Surrogate-model predictions for possibly hypothetical materials.

At the ML-r2SCAN+rVV10 with HSE06 band edges level, F at an interstitial site (F_i) in trigonal ordered Mg0.5Cd0.5Te (P3m1, no. 156) (defect formation energy minimized over growth conditions) (remark: further charges may be stable) shows a ΔHf (EF = E_VBM + Eg/2) of 1.01 eV.
According to ML-DFT-r2SCAN, amorphous La67Al14Fe14Hf5 oxide (remark: a learned potential made the glass) has a static relative permittivity εr of 22.5.
At the ML-r2SCAN+rVV10 with HSE06 band edges level, monolayer Bi2Se3 contacted by Pb(100) (remark: this method failed a lab check) shows a barrier height ΦBn of -0.82 eV.
According to ML-DFT-r2SCAN, the (10-11) surface of Ca3Pt2 (P-3m1) has a work function Φ of 2.68 eV.
According to ML-DFT (LDA), the (10-10) facet of hexagonal cadmium scandium zirconium nitride (CdSc2Zr2N3) (P63/mmc, no. 194) has a work function Φ of 3.46 eV.
According to ML-DFT-r2SCAN, Ca2PtSi (Cmcm) has a formation energy per atom of -0.85 eV/atom.
At the ML-DFT-HSE06 level, Nb replacing Te (Nb_Te) in tetragonal ordered Ba0.5Ca0.5Te2 (P4/nbm, no. 125) (remark: further charges may be stable) shows an acceptor level (0/-1) above Ev of 0.49 eV.
According to ML-r2SCAN with HSE06 band edges, Zn on Hg's site in CuHg2InS4 (Pmn21) (remark: further charges may be stable) has an acceptor level (0/-1) above Ev of 1.13 eV.
At the ML-DFT-r2SCAN level, a (100)-oriented orthorhombic Na2NH surface (Pnma, no. 62) shows an ionization potential of 2.53 eV.
According to ML-HSE06 + spin-orbit coupling, the InAs/InP1−xSbx (x = 0.1875) heterojunction, coherently strained to (001)-oriented In0.25Ga0.75As (remark: this method failed a lab check) has a VBM of InAs relative to InP0.8125Sb0.1875 of 0.10 eV.
At the ML model of a calculation of effective masses (r2SCAN on HSE06's structure, without spin-orbit coupling) level, orthorhombic LiHg2BS4 (Pmn21, no. 31) shows an average hole effective mass of 1.07 m_0.
According to ML-RPBE, the (010) surface of In3AsTe2 (Immm) has a DFT-RPBE adsorption energy E_ads of H of 0.39 eV.
At the ML-DFT-r2SCAN level, a (010)-oriented orthorhombic intermetallic ScGa2 surface (Cmmm, no. 65) shows a surface formation energy of 1.12 J m⁻².
According to ML-r2SCAN+rVV10, amorphous Se-Sb-As-Ge (22 at.% Sb, 19 at.% As and 4 at.% Ge, balance Se) (remark: a learned potential made the glass) has a ρ of 4.85 g/cc.
According to ML-r2SCAN+rVV10, hexagonal Ga4N4S3 (P63/m, no. 176) has a K0 of 53 GPa.
At the ML-r2SCAN+rVV10 level, RbY2CuS4 (P-3) shows a shear elastic modulus of 33.4 GPa.